# Properties predicted by machine learning (not calculations)

Formula  Space group  Method  Electrical resistivity at 300 K [μΩ cm]
Zr4Ti7Ge7N5  I4/mmm  ML-PBEsol  53
Pd6Sn2Te  P-62m  ML-r²SCAN  22.4
K2Th2Co2Pt  Pnma  ML-r²SCAN  49
Mn2NiSi  F-43m  ML-r²SCAN  60
Y10Zr5Ge3Sb6N3  P63/mcm  ML-r²SCAN  113
YMoMg2  R-3m  ML-PBEsol  38.5
Mn2PtN  P63/mmc  ML-r²SCAN  42.7
Tl4PbBi3  Pm-3m  ML-r²SCAN  47
Na3Nd5BiAsPtSe8  P4/mmm  ML-r²SCAN  43.1
Zr2Si  I4/mcm  ML-PBEsol with spin–orbit coupling  23.4
MgHfB4  P6/mmm  ML-r²SCAN  10.0
Zn2Ni  Cmcm  ML-PBEsol  7.2
CoSc2VN4  Pmn21  ML-r²SCAN  81
Hf18Si6MoC16  P6222  ML-r²SCAN  45.7
Ca3Zn2Ga6Si  Fm-3m  ML-r²SCAN  40.0
Ti5Al  P-62m  ML-r²SCAN  72
Yb2Ni2Zr  Immm  ML-r²SCAN  31.1
MgMn9Zn2Ni4W2  P-3m1  ML-r²SCAN  74
MnCo5Sb2Pt8  I4/mmm  ML-r²SCAN  15.4
SrInGaCuIr  C2  ML-r²SCAN  29.9
Ta3WNS  P4mm  ML-r²SCAN  29.0
YGa4Te6Pd17  I-4m2  ML-r²SCAN  54
Hf12Zr4Ag3AuC20  P-3  ML-PBEsol  31.2
Ni2SbSe2  P63/mmc  ML-r²SCAN  33.6
ThAl  P4/mmm  ML-PBEsol  27.3
Y3CuGa3  C2/m  ML-r²SCAN  75
ScIr6Si4  P2  ML-r²SCAN  90
ThPb  P4/mmm  ML-PBEsol  25.5
Rb2Sb3O6  C2/m  ML-r²SCAN  72
In4Pd2N  Fd-3m  ML-r²SCAN  31.4
TiVCo4Tc10  Pm  ML-r²SCAN  63
TaNb3O4  Pm-3m  ML-PBEsol with spin–orbit coupling  24.2